Estimates for ideal, clean interfaces

## Hf2Si(001)/BAs(100) stack
ML-predicted r²SCAN+rVV10 results
remark: this method failed a lab check: work of separation
work of separation W_sep: 3.58 J m⁻²

## TiN(100)/LaPt2(100) stack
ML-predicted r²SCAN+rVV10 results
work of separation W_sep: 1.76 J m⁻²